Estimates from a network trained on simulations for materials that may not exist (not calculations).

ML-r²SCAN predicts that Zn2HfO4 (P4122) has an electronic contribution to the dielectric constant from r2SCAN of 4.11.

ML-HSE gives melt-quenched amorphous Si12Sb12S76 (remark: a learned potential made the glass) an estimated E_g excluding tail states of 2.65 eV.

ML-r²SCAN+rVV10 with HSE06 band edges predicts that the interface between Ru(0001) and ThO2(111) has a φ_Bn of 2.50 eV.

ML-r²SCAN gives the (111) surface of Er6Zn23 (Fm-3m) a workfunction of 3.91 eV.

ML-r²SCAN predicts that Mg2Zn4Ni9Ag9 (C2) has an ω_p of 4.27 eV.

ML-r²SCAN+U predicts that Mg32BeV7O40 (R-3m) has a modulus of elasticity in shear of 129 GPa.

ML-r²SCAN with HSE06 band edges gives a PdCoO2/Si(111) Schottky contact (remark: this method failed a lab check) a φ_Bn of 0.21 eV.

ML-r²SCAN predicts that LaRhH5 (C2/c) has an E_form of -0.50 eV per atom.

ML-r²SCAN+rVV10 with HSE06 band edges gives Fd-3m LaMg2(100) on Pm-3m KMnF3(100) (remark: this method failed a lab check) a φ_Bn of 1.56 eV.

ML-r²SCAN+rVV10 gives Y2Sc6Se3S9 (C2/c) an electron effective mass of 0.70 m_0.

ML-r²SCAN+rVV10 predicts that a film of Pm-3m ZrRh3(100) on P-6m2 MoP(10-11) (remark: this method failed a lab check) has a work of separation per unit area of 4.71 J/m2.

ML-r²SCAN predicts that K6Ca3Mg4InF21 (P-3m1) has an electron effective mass of 1.63 m_0.

ML-GGA-PBEsol gives Ba3Mn3Ir4Ru2 (Cmce) a room-temperature resistivity of 128 micro-ohm cm.

ML-r²SCAN predicts that Mg4Ti10Co14CuSi6 (R-3m) has a modulus of elasticity in shear of 98 GPa.

ML-r²SCAN gives Br3MoCr4 (P4/mmm) an ω_p of 2.34 eV.

ML-r²SCAN+rVV10 with HSE06 band edges predicts that the Pn-3m SiC2N4(110)/R-3c ScF3(10-14) heterojunction has a valence-band offset (SiC2N4 minus ScF3) of 3.95 eV.

ML-r²SCAN gives melt-quenched amorphous Co47Cr6B20P27 (remark: a learned potential made the glass) a ρ of 6.68 g/cc.

ML-r²SCAN predicts that NbVB4 (P6/mmm) has a room-temperature resistivity of 10.1 micro-ohm cm.

ML-r²SCAN with HSE06 band edges gives a Be-on-B substitution in KCa4(BO3)3 (Ama2) (remark: further charges may be stable) a transition level ε(0/1−) measured from the VBM of 1.28 eV.

ML-DD-RSH-CAM with spin-orbit coupling gives ordered Mg0.8Zn0.2Se (R3m) an estimated E_g of 3.71 eV.

ML-r²SCAN gives a N3W gate on Al2O3 (remark: a learned potential made the glass) an unrelaxed interfacial separation energy per unit area of 1.44 J/m2.

ML-HSE predicts that Cs2BiZn3F11 (Cm) has an estimated E_g of 6.14 eV.

ML-HSE predicts that an Al interstitial in ordered In0.5Al0.5P (R3m) (remark: further charges may be stable) has a transition level ε(1+/0) measured from the VBM of 2.08 eV.

ML-r²SCAN predicts that a Pt3Pb/GaP(001) Schottky contact has an interface energy per unit area of -0.30 J/m2.